# Values estimated by a neural network for materials that may not exist (not first-principles results)

Crystal; Method; Remark; Result
junction between KNb₀.₂₅Sb₀.₇₅O₃ and PbTiO₃, (001) orientation, at the in-plane lattice constant of NdGaO₃; an ML model of a dielectric-dependent hybrid + spin-orbit coupling; this method failed a lab check; band offset CBM(PbTiO₃) − CBM(KNb₀.₂₅Sb₀.₇₅O₃) 0.4 eV
junction between β-(In₀.₁₂₅Ga₀.₈₇₅)₂O₃ and β-Al₁.₂₅In₀.₅Ga₀.₂₅O₃, (2̄01) orientation, at the in-plane lattice constant of β-Al₀.₇₅In₀.₅Ga₀.₇₅O₃; an ML model of a dielectric-dependent hybrid + spin-orbit coupling; this method failed a lab check; band offset CBM(β-Al₁.₂₅In₀.₅Ga₀.₂₅O₃) − CBM(β-In₀.₂₅Ga₁.₇₅O₃) 0.7 eV
junction between BaTiO₃ and AgSbO₃, (001) orientation, at the in-plane lattice constant of BaTiO₃; an ML model of a dielectric-dependent hybrid + spin-orbit coupling; this method failed a lab check; band offset CBM(AgSbO₃) − CBM(BaTiO₃) -1.9 eV
β-Al0.75Ga1.25O3/β-Al0.75In0.5Ga0.75O3 on β-AlGaO3(−201); an ML model of a dielectric-dependent hybrid + spin-orbit coupling; this method failed a lab check; band offset CBM(β-Al₀.₇₅In₀.₅Ga₀.₇₅O₃) − CBM(β-Al₀.₇₅Ga₁.₂₅O₃) -0.5 eV